Machine-learning estimates, not calculations

1. Fm-3m LaSe(100) on Fd-3m HfMo2(110): surrogate r²SCAN+rVV10 work of separation (WoS) 1.9 J/m2
2. hexagonal Co (10-11) with a cubic Ta (111) overlayer: surrogate r²SCAN+rVV10 work of separation (WoS) 4.3 J/m2